ML-r2SCAN+rVV10 with HSE06 band edges predicts that an Ag(100) contact to 1L MoSe2 (remark: this method failed a lab check) has an Ec − EF at the interface of 0.5 eV.
ML-r2SCAN+rVV10 with HSE06 band edges predicts that a Ti3C2Cl2 contact to 1L BiOCl (remark: this method failed a lab check) has an Ec − EF at the interface of 0.0 eV.
ML-r2SCAN+rVV10 with HSE06 band edges predicts that a Zn(10-10) contact to 1L ZrNCl (remark: this method failed a lab check) has an Ec − EF at the interface of 0.2 eV.
ML-r2SCAN+rVV10 with HSE06 band edges predicts that a Td-WTe2 contact to 1L Sb2Te3 (remark: this method failed a lab check) has an Ec − EF at the interface of 0.3 eV.
ML-r2SCAN+rVV10 with HSE06 band edges predicts that a RhTe2 contact to 1L HfSe2 (remark: this method failed a lab check) has an Ec − EF at the interface of 0.3 eV.
ML-r2SCAN+rVV10 with HSE06 band edges gives monolayer PtSe2 on In(001) (remark: this method failed a lab check) an Ec − EF at the interface of 0.7 eV.
ML-r2SCAN+rVV10 with HSE06 band edges gives a ZrSiSe contact to 1L MoS2 (remark: this method failed a lab check) an Ec − EF at the interface of 0.8 eV.
ML-r2SCAN+rVV10 with HSE06 band edges gives a Cu(110) contact to 1L MoSi2N4 (remark: this method failed a lab check) an Ec − EF at the interface of 0.0 eV.